Estimates for ideal, clean interfaces

According to ML-r2SCAN+rVV10, Im-3m V(100)/P-3m1 Co2AlSi2(01-11) has a work of separation of 3.79 J m⁻². At the ML-r2SCAN+rVV10 level, P6/mmm NbB2(10-11)/Fm-3m PbSe(110) (remark: this method failed a lab check: work of separation) shows a work of separation of 1.14 J m⁻².